A fitted model's guesses for possibly hypothetical materials (not simulated directly).

Q: What does ML-RPBE give for the (001) surface of MgNi2O4 (space group P2/m)?
A: The adsorption energy of O by RPBE is 3.00 eV.

Task: estimate the ML-RPBE result for the (001) surface of SmCo4Si6 (space group I-42m).
Answer: adsorption energy of H by RPBE -0.49 eV

Q: What does an ML model of the study of adsorption in HSE06 (starting from r2SCAN's structures) give for the (10-11) surface of La4Er12Os3Ru3Rh2 (space group P-31m)?
A: The adsorption energy of H by HSE06 is -1.01 eV.

Q: What does ML-RPBE give for the (0001) surface of PrSm2Si4O13 (space group P-31m)?
A: The adsorption energy of H by RPBE is -1.61 eV.

Q: What does ML-RPBE give for the (221) surface of ScC4 (space group P4/mbm)?
A: The adsorption energy of C by RPBE is 3.05 eV.

Q: What does ML-r2SCAN give for the (111) surface of La5Rh2Ge (space group I4/mcm)?
A: The adsorption energy of H2O by r2SCAN is -0.88 eV.

Q: What does ML-RPBE give for the (001) surface of IrSiTe (space group Pbca)?
A: The adsorption energy of H by RPBE is -0.17 eV.

Q: What does ML-RPBE give for the (001) surface of CaScPd6 (space group P4/mmm)?
A: The adsorption energy of H by RPBE is -0.49 eV.

Task: estimate the ML-RPBE result for the (001) surface of NbPbSb (space group P4/nmm).
Answer: adsorption energy of H by RPBE 0.21 eV

Q: What does ML-RPBE give for the (112) surface of YbTl2Co5As2Pd2 (space group P4/nmm)?
A: The adsorption energy of CO by RPBE is -1.70 eV.

Q: What does ML-RPBE give for the (10-11) surface of Cu5Ge (space group P-62m)?
A: The adsorption energy of N by RPBE is 1.20 eV.

Task: estimate the ML-RPBE result for the (100) surface of CrNiPd2 (space group P4/mmm).
Answer: adsorption energy of N by RPBE -0.45 eV

Task: estimate the ML model of the study of adsorption in HSE06 (starting from r2SCAN's structures) result for the (100) surface of ordered HfGe0.5Si1.5 (space group Pmmn).
Answer: adsorption energy of F by HSE06 -1.81 eV

Q: What does an ML model of the study of adsorption in HSE06+D4 (starting from r2SCAN+rVV10's structures) give for the (10-11) surface of TlTaF3Cl3 (space group R3m)?
A: The adsorption energy of CO by HSE06+D4 is -0.26 eV.

Q: What does ML-r2SCAN give for the (100) surface of Pd12Si5 (space group P4/n)?
A: The adsorption energy of O by r2SCAN is -0.03 eV.

Q: What does ML-RPBE give for the (10-10) surface of PrRhSi (space group P-62m)?
A: The adsorption energy of CO by RPBE is -1.56 eV.

Task: estimate the ML model of the study of adsorption in HSE06+D4 (starting from r2SCAN's structures) result for the (11-1) surface of SiVTe2 (space group P21/c).
Answer: adsorption energy of O by HSE06+D4 -0.06 eV

Q: What does an ML model of the study of adsorption in HSE06+D4 (starting from r2SCAN's structures) give for the (001) surface of Pt4Ge2P3S3 (space group P21)?
A: The adsorption energy of H by HSE06+D4 is -0.48 eV.

Q: What does ML-RPBE give for the (131) surface of Cu3AgZn2 (space group C2/m)?
A: The adsorption energy of O by RPBE is 0.60 eV.

Task: estimate the ML-RPBE result for the (010) surface of Tm2CdIn5 (space group Pbam).
Answer: adsorption energy of H by RPBE -0.06 eV

Q: What does an ML model of the study of adsorption in HSE06+D4 (starting from r2SCAN's structures) give for the (001) surface of CaY6Co7C7 (space group P42/mmc)?
A: The adsorption energy of H by HSE06+D4 is -0.82 eV.

Q: What does ML-RPBE give for the (10-12) surface of Ag2CrO2F (space group P-3m1)?
A: The adsorption energy of O by RPBE is 2.10 eV.

Task: estimate the ML model of the study of adsorption in HSE06+D4 (starting from r2SCAN's structures) result for the (116) surface of MnFe2Si4Ni (space group P-42c).
Answer: adsorption energy of H by HSE06+D4 -0.59 eV

Q: What does an ML model of the study of adsorption in HSE06+D4 (starting from r2SCAN's structures) give for the (101) surface of YAgThTe4 (space group P2/m)?
A: The adsorption energy of CO by HSE06+D4 is -0.64 eV.